Estimated by a model fitted to DFT

formula	method	work of interfacial separation [J/m2]
KLaTe2(01-12) [R-3m] on a SrCaSi(001) [Pnma] substrate	ML-r2SCAN+rVV10	0.7
I-42m Cu2ZnGeSe4(101) on Fdd2 Sr3As4(110)	ML-r2SCAN+rVV10	0.98